Properties predicted by machine learning (not first-principles results):

ML-r²SCAN+rVV10 gives the interface between Cr(110) and YVO$_{4}$(110) (remark: this method failed a lab check) a work of separation of 1.78 J/m2. ML-r²SCAN+rVV10 predicts that the interface between Re(0001) and Zr-terminated CaZrO$_{3}$(010) (remark: this method failed a lab check) has a work of separation of 1.73 J/m2.